Na(110) on Sn-ended Ti2SnC(0001) (211 MAX structure) | ML-r²SCAN+rVV10 (remark: this method failed a lab check) | work of separation W_sep 1.41 J/m2
Pb(111) on scheelite-structured CaWO4(112) | ML-r²SCAN+rVV10 (remark: this method failed a lab check) | work of separation W_sep 0.34 J/m2
Fe(110) on orthorhombic perovskite-structured NaTaO3(120) | ML-r²SCAN+rVV10 (remark: this method failed a lab check) | work of separation W_sep 1.42 J/m2
In(101) on Al2O3(11−20) (corundum type) | ML-r²SCAN+rVV10 (remark: this method failed a lab check) | work of separation W_sep 0.57 J/m2
Al(001) on lithium niobate-structured LiTaO3(10−10) | ML-r²SCAN+rVV10 (remark: this method failed a lab check) | work of separation W_sep 1.02 J/m2
Ta(110) on W-terminated tungsten carbide-structured WC(0001) | ML-r²SCAN+rVV10 (remark: this method failed a lab check) | work of separation W_sep 5.60 J/m2
Pd(111) on rock salt-structured KBr(110) | ML-r²SCAN+rVV10 (remark: this method failed a lab check) | work of separation W_sep 0.66 J/m2
Sc(0001) on rock salt-structured HfN(110) | ML-r²SCAN+rVV10 (remark: this method failed a lab check) | work of separation W_sep 4.04 J/m2